# Machine-learning estimates for known or invented materials (not first-principles results)

compound; symmetry; method; mean field temperature [K]
GaCrS3; R-3c, #167; ML-r2SCAN+U; 90